Machine-learning estimates, not calculations

Pca21 HfO2(100) on R-3m MgCN2(01-12) was studied in ML-predicted r2SCAN+rVV10, where its work of separation equals 1.12 J/m².
Pm-3m PbTiO3(100) on C2/c NdB3O6(10-1) was studied in ML-predicted r2SCAN+rVV10, where its work of separation equals 1.14 J/m².
Fm-3m RbCl(100) on P213 RuGe(100) was studied in ML-predicted r2SCAN+rVV10, where its work of separation equals 0.75 J/m².
Within ML-predicted r2SCAN+rVV10, Ir(001) on Nb-terminated NbB$_{2}$(0001) (remark: this method has passed no lab check, and failed one on pairs that react) is found to have a work of separation of 7.17 J/m².
the PtCoO$_{2}$(0001) [R$\bar{3}$m]/TaON(100) [P2$_{1}$/c] interface was studied in ML-predicted r2SCAN+rVV10 (remark: this method failed a lab check: work of separation), where its work of separation equals 2.75 J/m².
the Rb$_{2}$Se(111) [Fm$\bar{3}$m]/SiO$_{2}$(101) [P4$_{1}$2$_{1}$2] interface was studied in ML-predicted r2SCAN+rVV10, where its work of separation equals 1.52 J/m².
Within ML-predicted r2SCAN+rVV10, the Pd$_{7}$Se$_{4}$(100) [P2$_{1}$2$_{1}$2]/ZrSi(010) [Cmcm] interface is found to have a work of separation of 2.75 J/m².
Within ML-predicted r2SCAN+rVV10, P63/mmc AuSn(10-10) on P4/mmm TiAlN2(110) [rock salt (100)] is found to have a work of separation of 1.03 J/m².
Within ML-predicted r2SCAN+rVV10, the V(110) [Im$\bar{3}$m]/LiNbO$_{2}$(0001) [P6$_{3}$/mmc] interface (remark: this method failed a lab check: work of separation) is found to have a work of separation of 0.85 J/m².
the Cu(110) [Fm$\bar{3}$m]/Zn(10$\bar{1}$0) [P6$_{3}$/mmc] interface was studied in ML-predicted r2SCAN+rVV10, where its work of separation equals 2.86 J/m².
the LaYO$_{3}$(110) [Pnma]/CaH$_{2}$(001) [Pnma] interface was studied in ML-predicted r2SCAN+rVV10, where its work of separation equals 1.19 J/m².
C2/m Gd3BiO3(100) on Pnma Sb2S3(100) was studied in ML-predicted r2SCAN+rVV10, where its work of separation equals 0.93 J/m².
Ni(001) on NaF(110) (rock salt structure) was studied in ML-predicted r2SCAN+rVV10 (remark: this method failed a lab check: a work of adhesion's change between two substrates), where its work of separation equals 0.68 J/m².
Within ML-predicted r2SCAN+rVV10, the Mo$_{5}$Si$_{3}$(100) [I4/mcm]/BaS(100) [Fm$\bar{3}$m] interface (remark: this method failed a lab check: work of separation) is found to have a work of separation of 1.53 J/m².
Within ML-predicted r2SCAN+rVV10, Sc(0001) on Na2O(110) (antifluorite structure) (remark: this method failed a lab check: a work of adhesion's change between two substrates) is found to have a work of separation of 2.11 J/m².
Within ML-predicted r2SCAN+rVV10, the Cu$_{3}$Au(110) [Pm$\bar{3}$m]/Hf$_{3}$Te$_{2}$(001) [I4/mmm] interface is found to have a work of separation of 0.99 J/m².
Within ML-predicted r2SCAN+rVV10, C2/c LaNbO4(110) on I41/amd NbBO4(110) is found to have a work of separation of 0.69 J/m².
Within ML-predicted r2SCAN+rVV10, Pmn21 Cu2HgSiS4(010) on C2/c LuNbO4(22-1) is found to have a work of separation of 0.7 J/m².
Within ML-predicted r2SCAN+rVV10, the Tl(10$\bar{1}$0) [P6$_{3}$/mmc]/Au(100) [Fm$\bar{3}$m] interface is found to have a work of separation of 1.72 J/m².
the MoSi$_{2}$(101) [I4/mmm]/Ta(111) [Im$\bar{3}$m] interface was studied in ML-predicted r2SCAN+rVV10, where its work of separation equals 5.15 J/m².
Within ML-predicted r2SCAN+rVV10, the Pt$_{2}$Si$_{3}$(0001) [P6$_{3}$/mmc]/Nb$_{3}$Te(111) [Pm$\bar{3}$n] interface is found to have a work of separation of 4.33 J/m².
the NaBr(100) [Fm$\bar{3}$m]/ScF$_{3}$(100) [Pm$\bar{3}$m] interface was studied in ML-predicted r2SCAN+rVV10, where its work of separation equals 0.45 J/m².
the Ag(111) [Fm$\bar{3}$m]/Ti$_{2}$C(100) [Fd$\bar{3}$m] interface was studied in ML-predicted r2SCAN+rVV10, where its work of separation equals 2.18 J/m².
Within ML-predicted r2SCAN+rVV10, the Bi(01$\bar{1}$2) [R$\bar{3}$m]/HfTe$_{2}$(0001) [P$\bar{3}$m1] interface is found to have a work of separation of 0.29 J/m².